Machine-learning estimates (not simulated directly):

When monoclinic lanthanum rhodium fluoride LaRhF7 (P21/c, #14) is calculated with ML-r2SCAN (remark: without LO-TO splitting), the top optical phonon is 640 cm⁻¹.

We ran ML-r2SCAN+rVV10 on trigonal manganese palladium oxide MnPd2O6 (P-31m, #162) (remark: without LO-TO splitting) and found that its top optical phonon is 592 cm⁻¹.

We ran ML-r2SCAN+rVV10 on Hg3ZnTe4 (P-43m) (remark: without LO-TO splitting) and found that its top optical phonon is 161 cm⁻¹.

When Ba2V2Te2O11 (P21/m) is calculated with ML-r2SCAN (remark: without LO-TO splitting), the top optical phonon is 929 cm⁻¹.

When tetragonal lithium mercury vanadium oxide LiHgVO4 (P-421m, #113) is calculated with ML-r2SCAN+rVV10 (remark: without LO-TO splitting), the top optical phonon is 901 cm⁻¹.

When monoclinic MgSnAsP (Cc, #9) is calculated with ML-r2SCAN+rVV10 (remark: without LO-TO splitting), the top optical phonon is 352 cm⁻¹.

When tetragonal copper scandium selenide CuScSe2 (I-42d, #122) is calculated with ML-r2SCAN (remark: without LO-TO splitting), the top optical phonon is 273 cm⁻¹.

We ran ML-r2SCAN+U on monoclinic Ca2Co2Si4O11(OH)4·2H2O (C2, #5) (remark: without LO-TO splitting) and found that its top optical phonon is 3775 cm⁻¹.